PdAs2/AlP(001) stack
functional: ML-DFT (r2SCAN)
interface energy E_int: 1.0 J/m^2

WN/GaP(001) stack
functional: ML-DFT (r2SCAN)
interface energy E_int: -0.9 J/m^2

IrGe/3C-SiC(110) stack
functional: ML-DFT (r2SCAN)
interface energy E_int: 1.6 J/m^2

Pd3B/InAlAs2(001) stack
functional: ML-DFT (r2SCAN)
interface energy E_int: 0.4 J/m^2

NiB/ZnO(000-1) stack
functional: ML-DFT (r2SCAN)
interface energy E_int: 0.9 J/m^2

Ni3Si/AlGaSb2(001) stack
functional: ML-DFT (r2SCAN)
interface energy E_int: 1.0 J/m^2

Be/CdSe(10-10) stack
functional: ML-DFT (r2SCAN)
interface energy E_int: 1.4 J/m^2

MgPd/GaSb(001) stack
functional: ML-DFT (r2SCAN)
interface energy E_int: 0.5 J/m^2

ScIn3/O-terminated diamond(001) stack
functional: ML-DFT (r2SCAN)
interface energy E_int: -4.4 J/m^2

CaBi2/BP(110) stack
functional: ML-DFT (r2SCAN)
interface energy E_int: 1.0 J/m^2

Ni5Ga3/CdTe(110) stack
functional: ML-DFT (r2SCAN)
interface energy E_int: 1.1 J/m^2

VIr/Si(001) stack, with Mo segregated at the interface
functional: ML-DFT (r2SCAN)
interface energy E_int: 0.5 J/m^2

Na/GaN(000-1) stack
functional: ML-DFT (r2SCAN)
interface energy E_int: 1.4 J/m^2

Ti3Pt5/Si(110) stack, with Ga segregated at the interface
functional: ML-DFT (r2SCAN)
interface energy E_int: 0.4 J/m^2

BePd on Ge(111)
functional: ML-DFT (r2SCAN)
interface energy E_int: 0.6 J/m^2

RhTe2 on c-BN(001)
functional: ML-DFT (r2SCAN)
interface energy E_int: 4.5 J/m^2